Output of a DFT surrogate for materials that may not exist (not first-principles results).

ML-r²SCAN+rVV10 predicts that Sr3As2 (No. 167) has a valence-band hole effective mass within the ab plane of 2.69 mₑ. ML-DFT-r2SCAN gives ordered Sr3La4Te4.5S4.5 (No. 164) a valence-band hole effective mass within the ab plane of 0.93 mₑ. ML-DFT-r2SCAN predicts that Mg3Rb3CsH12 (No. 81) has a valence-band hole effective mass within the ab plane of 1.84 mₑ. ML-r²SCAN+rVV10 gives Tl2Te3 (P61) a valence-band hole effective mass within the ab plane of 0.97 mₑ. ML-DFT-r2SCAN gives HgScRb2H7 (No. 82) a valence-band hole effective mass within the ab plane of 2.70 mₑ. ML-r²SCAN+U predicts that MgGaTiP3O12 (No. 161) has a valence-band hole effective mass within the ab plane of 1.77 mₑ. ML-r²SCAN+rVV10 predicts that HgGa3In2Th2Cl15 (No. 173) has a valence-band hole effective mass within the ab plane of 6.2 mₑ. ML-r²SCAN+U gives Fe2Ni3Mg3O9 (No. 157) a valence-band hole effective mass within the ab plane of 2.44 mₑ.